Estimates for ideal, clean interfaces

| compound | theory | remark | work of separation [J m-2] |
|---|---|---|---|
| Ti3AlN(111) [Pm-3m]/In(101) [I4/mmm] junction | ML-r2SCAN+rVV10 | - | 2.33 |
| AuSn(10-10) [P63/mmc]/CsICl2(01-12) [R-3m] junction | ML-r2SCAN+rVV10 | this method failed a lab check: work of separation | 0.62 |